Surrogate-model predictions

{"formula": "zinc-blende ZnS", "sg": "F-43m", "case": "Nb on Zn's site next to Sn on Zn's site", "xc": "ML-estimated hybrid DFT (HSE06)", "association energy (neutral defects, positive if bound) [eV]": 0.38}
{"formula": "beta-gallia", "case": "(Zn_Ga + B_Ga) complex", "xc": "surrogate hybrid DFT (HSE06)", "association energy ((B_Ga–Zn_Ga)× formed from B_Ga× + Zn_Ga×, positive if bound) [eV]": 0.44}
{"formula": "zinc-blende aluminium arsenide", "case": "(Oᵢ + Nb_Al) complex", "xc": "ML-hybrid DFT (HSE06)", "association energy ((Nb_Al–Oᵢ)× formed from Nb_Al× + Oᵢ×, positive if bound) [eV]": 0.37}
{"formula": "orthorhombic hafnium dioxide", "sg": "Pca2₁", "case": "(Oᵢ + Niᵢ) complex", "xc": "ML-hybrid DFT (HSE06)", "association energy (Fermi level at the host's own trapped hole's level, positive if bound) [eV]": -1.45}
{"formula": "MgO", "sg": "Fm-3m", "case": "Y on Mg's site next to interstitial Li", "xc": "estimated hybrid DFT (HSE06)", "association energy (neutral defects, positive if bound) [eV]": 0.53}
{"formula": "cuprite dicopper oxide", "case": "(Mg_Cu + Be_Cu) complex", "xc": "estimated hybrid DFT (HSE06)", "association energy ((Be_Cu–Mg_Cu)× formed from Be_Cu× + Mg_Cu×, positive if bound) [eV]": 0.7}
{"formula": "α-quartz silicon dioxide", "sg": "P3₂21", "case": "(Kᵢ + Y_Si) complex", "xc": "ML-hybrid DFT (HSE06)", "association energy ((Y_Si–Kᵢ)′′ formed from Y_Si′ + Kᵢ′, positive if bound) [eV]": -0.03}
{"formula": "anatase (titania)", "case": "(Ga_Ti + Cu_Ti) complex", "xc": "estimated hybrid DFT (HSE06)", "association energy ((Cu_Ti–Ga_Ti)′′ formed from Cu_Ti′ + Ga_Ti′, positive if bound) [eV]": 0.22}
{"formula": "monoclinic hafnium zirconate", "sg": "Pc", "case": "(Cuᵢ + Ta_Zr) complex, chemically ordered alloy", "xc": "ML-hybrid DFT (HSE06)", "remark": "shallow levels aren't counted", "(0/−) acceptor level below the conduction band [eV]": 0.79}
{"formula": "diamond-cubic Ge", "sg": "Fd-3m", "case": "Sn on Ge's site next to interstitial Na", "xc": "ML-estimated hybrid DFT (HSE06)", "association energy (neutral defects, positive if bound) [eV]": 0.04}
{"formula": "h-boron nitride", "sg": "P6₃/mmc", "case": "(Si_B + Hf_B) complex", "xc": "estimated hybrid DFT (HSE06)", "remark": "shallow levels aren't counted", "(2+/+) double donor level above the valence band [eV]": 2.33}
{"formula": "diamond cubic elemental silicon", "case": "(Coᵢ + Beᵢ) complex", "xc": "estimated hybrid DFT (HSE06)", "association energy (neutral defects, positive if bound) [eV]": 0.59}